{"compound": "Sc-Mg-Au compound Sc₂MgAu₂", "space_group": "P4/mbm", "method": "ML-r²SCAN", "electrical resistivity times electron MFP [×10⁻¹⁶ Ω m²]": 13}
{"compound": "Zn15Ga3CuSn4", "space_group": "C2/m", "method": "ML-r²SCAN", "electrical resistivity times electron MFP [×10⁻¹⁶ Ω m²]": 14}
{"compound": "Li₃CeCrN₆ (lithium cerium chromium nitride)", "space_group": "P3m1", "method": "ML-r²SCAN", "electrical resistivity times electron MFP [×10⁻¹⁶ Ω m²]": 85}
{"compound": "Y₄Fe₂Ni₅Ge₁₂ (yttrium iron nickel germanide)", "space_group": "P4/nmm", "method": "ML-r²SCAN", "electrical resistivity times electron MFP [×10⁻¹⁶ Ω m²]": 25}
{"compound": "Rh₂BiB (rhodium bismuth boride)", "space_group": "P3̄m1", "method": "ML-r²SCAN", "electrical resistivity times electron MFP [×10⁻¹⁶ Ω m²]": 13}
{"compound": "Ba₅Ir₂Ge (barium iridium germanide)", "space_group": "I4/mcm", "method": "ML-r²SCAN", "electrical resistivity times electron MFP [×10⁻¹⁶ Ω m²]": 45}
{"compound": "Mn-Cu compound Mn₃Cu₅", "space_group": "Pna2₁", "method": "ML-r²SCAN", "electrical resistivity times electron MFP [×10⁻¹⁶ Ω m²]": 17}
{"compound": "NaAmS2", "space_group": "R-3m", "method": "ML-r²SCAN", "electrical resistivity times electron MFP [×10⁻¹⁶ Ω m²]": 54}
{"compound": "Ca₂HfPt₃As₄ (calcium hafnium platinum arsenide)", "space_group": "P6̄m2", "method": "ML-r²SCAN", "electrical resistivity times electron MFP [×10⁻¹⁶ Ω m²]": 25}
{"compound": "Nb₂HgC (niobium mercury carbide)", "space_group": "P3̄m1", "method": "ML-r²SCAN", "electrical resistivity times electron MFP [×10⁻¹⁶ Ω m²]": 17}
{"compound": "Y-Ni-Rh compound Y₃Ni₂Rh₇", "space_group": "R3̄m", "method": "ML-r²SCAN", "electrical resistivity times electron MFP [×10⁻¹⁶ Ω m²]": 15}
{"compound": "Y-Ti-Ru compound Y₅TiRu₆", "space_group": "Cmmm", "method": "ML-r²SCAN", "electrical resistivity times electron MFP [×10⁻¹⁶ Ω m²]": 10}
{"compound": "AuNb₁₄Sb (gold niobium antimonide)", "space_group": "P4/mmm", "method": "ML-r²SCAN", "electrical resistivity times electron MFP [×10⁻¹⁶ Ω m²]": 10}
{"compound": "LuCoSi (lutetium cobalt silicide)", "space_group": "Pnma", "method": "ML-r²SCAN", "electrical resistivity times electron MFP [×10⁻¹⁶ Ω m²]": 25}
{"compound": "MgNiPdP2", "space_group": "I-4m2", "method": "ML-r²SCAN", "electrical resistivity times electron MFP [×10⁻¹⁶ Ω m²]": 12}
{"compound": "Al-Mg-Bi compound Al₂Mg₁₆Bi", "space_group": "R3m", "method": "ML-r²SCAN", "electrical resistivity times electron MFP [×10⁻¹⁶ Ω m²]": 19}